Estimated by a model fitted to DFT

With ML-predicted HSE06 hybrid DFT, we obtain for W on Hf's site next to interstitial Co in monoclinic HfO2 (space group P21/c) (remark: shallow levels aren't counted) an E(+2/+1) - E_VBM of 3.21 eV. Calculations on the Br_N–Ag_Si pair in beta-Si3N4 with ML-estimated HSE06 hybrid DFT (remark: shallow levels aren't counted) yield an E(-2/-3) - E_VBM of 4.72 eV.